- α-AlHoB4, Ho–B exchange defect, charge: 0: ML-r²SCAN formation energy of a close antisite pair 8.02 eV
- WSF4 [No. 29]: ML-r2SCAN+U formation energy per atom -2.26 eV per atom
- Mg5SeS4 [No. 82]: ML-r²SCAN G-modulus 21.1 GPa
- SiTe2O6 [No. 15], Ga_Si defect: an ML model of the study of a defect (r2SCAN, against HSE06's band edges) (remark: further charges may be stable) defect formation energy at mid-gap under the most favorable growth conditions 0.37 eV
- interface of AlP0.75Sb0.25 with Ge (substrate: GaAs(001)): ML-HSE06+SOC (remark: this method failed a lab check) conduction-band offset (Ge minus AlP0.75Sb0.25) 0.25 eV
- Mn-Ru-Zn compound MnRuZn2 [No. 139], (100) face: ML-r²SCAN work function φ 4.43 eV
- V2MgTe2O10 [No. 2]: ML-r²SCAN formation energy per atom -2.04 eV per atom
- tantalum selenide (TaSe4) [No. 15], N_Se defect: ML-HSE (remark: further charges may be stable) (−1/0) acceptor level above the valence band 0.76 eV
- Zr-Pd compound ZrPd2 [No. 71]: ML-r2SCAN, quasi-harmonic to first order average linear CTE at 300 K (r2SCAN) 10.9 ppm/°C
- titanium dioxide [No. 14], H_i defect, in the growth regime where the defect forms most readily: ML-r2SCAN with HSE06 band edges (remark: further charges may be stable) midgap formation energy 0.32 eV
- Ga2K2Sc8Sr2O3 [No. 139]: ML-r²SCAN formation energy per atom -1.26 eV per atom
- Sm5MgAl3Sn3 [P1], (1-10) surface: ML-r²SCAN surface energy γ 1.04 J m-2
- CuC4NH3I [No. 2]: ML-r2SCAN+rVV10 hole eff. mass 2.87 m_0
- P63/mmc Zr(0001) on Fm-3m MgS(100): ML-r2SCAN+rVV10 with HSE06 band edges (remark: this method failed a lab check) Schottky barrier height for electrons 0.32 eV
- Mn-Au compound Mn3Au [No. 139], (001) face: ML-r²SCAN work function φ 4.03 eV
- IrSi/c-BN(110) stack: ML-r²SCAN interfacial energy 3.90 J m-2
- Mn2C2O7 [No. 14]: ML-HSE predicted band gap 2.47 eV
- MgSiAs2 [I-42d], As on Si's site: ML-HSE (remark: further charges may be stable) (−1/0) acceptor level above the valence band 1.62 eV
- interface of InAs0.875Sb0.125 with AlAs0.25Sb0.75 (substrate: GaSb(001)): ML-HSE06+SOC (remark: this method failed a lab check) valence-band offset (InAs0.875Sb0.125 minus AlAs0.25Sb0.75) 0.04 eV
- terbium nickel antimonide (TbNi2Sb2) [No. 129], (100) face: ML-r²SCAN work function φ 4.20 eV
- KH3Se2S8 [P21/c]: ML-r²SCAN hole eff. mass 3.12 m_0
- C11H22Mg2S4 [No. 7]: ML-r2SCAN+rVV10 conduction-band effective mass 2.8 m_0
- interface of In0.125Al0.6875Ga0.1875P with In0.25Al0.75As (substrate: GaAs0.25P0.75(110)): ML-HSE06+SOC (remark: this method failed a lab check) valence-band offset (In0.125Al0.6875Ga0.1875P minus In0.25Al0.75As) -0.76 eV
- Pr(SO4)(OH) [P21/c], V on Pr's site, in the growth that favours it most: ML-r2SCAN with HSE06 band edges (remark: further charges may be stable) midgap formation energy 1.94 eV